Machine-learning estimates (not simulated directly).

hexagonal Ba3O9Sc2Te (P63mc, #186) by ML-r²SCAN shifted to the HSE06 gap => refractive index at 589 nm 1.97
monoclinic AsF5 (arsenic(V) fluoride) (Cc, #9) by ML-r²SCAN+rVV10 shifted to the HSE06 gap => refractive index at 589 nm 1.44
monoclinic O6TeY2 (P21/c, #14) by ML-r²SCAN shifted to the HSE06 gap => refractive index at 589 nm 1.88
rhombohedral NaS2Sc (R-3m, #166) by ML-r²SCAN shifted to the HSE06 gap => refractive index at 589 nm 2.46
orthorhombic BeCrNaS3 (Cmcm, #63) by ML-r²SCAN shifted to the HSE06 gap => refractive index at 589 nm 2.74
monoclinic DyOCl (dysprosium oxide chloride) (P21/c, #14) by ML-r²SCAN shifted to the HSE06 gap => refractive index at 589 nm 1.92
monoclinic C6H20N3O8P (P21/c, #14) by ML-r²SCAN+rVV10 shifted to the HSE06 gap => refractive index at 589 nm 1.58
triclinic F8Ge2Mn (P-1, #2) by ML-r²SCAN+U+rVV10 shifted to the HSE06 gap => refractive index at 589 nm 1.59
monoclinic Se3SiY (P21/c, #14) by ML-r²SCAN shifted to the HSE06 gap => refractive index at 589 nm 2.89
orthorhombic AgBa2NbO6 (Cmcm, #63) by ML-r²SCAN+U => refractive index at 589 nm 2.81
monoclinic Fe2O8P2Zn (C2/c, #15) by ML-r²SCAN+U shifted to the HSE06 gap => refractive index at 589 nm 1.76
monoclinic NiO4Te (P21/c, #14) by ML-r²SCAN+U => refractive index at 589 nm 2.29
monoclinic C3H3CsN2O3S (P21/c, #14) by ML-r²SCAN+rVV10 shifted to the HSE06 gap => refractive index at 589 nm 1.68
orthorhombic AgNaO2Rb2 (Pnnm, #58) by ML-r²SCAN+rVV10 shifted to the HSE06 gap => refractive index at 589 nm 1.90
trigonal Cs3Li2SbY9 (P-3m1, #164) by ML-r²SCAN+U shifted to the HSE06 gap => refractive index at 589 nm 3.19
Fr3CaFe2F9 (P-3m1) by ML-r²SCAN+U shifted to the HSE06 gap => refractive index at 589 nm 1.61